Estimates, from a fitted model

# ML-estimated heat of formation [eV atom⁻¹]; ML-estimated mean atomic volume [Å³]
Am2S3, -2.18 22.3
Am4Cd3Ga6O18, -2.51 12.37
Cd22Np3, -0.11 22.2
P2Th, -1.24 21.5
AcF11Zr2, -4.12 15.16
SnU3, -0.17 23.6
O6Si2Th, -3.50 13.16
Fe2HfU, -0.20 16.08
Sr10U9Sb9, -0.71 32.0
Ca2UO5, -3.46 14.34
Br4CdCl6K4Th, -2.04 30.7
GaU2, -0.20 20.8
Pu2H9C3Br9O7, -1.26 17.77
F5NpRb4, -2.84 22.8
NpO4Si (I41/amd), -3.38 12.49
U2GeH4O10, -2.24 12.77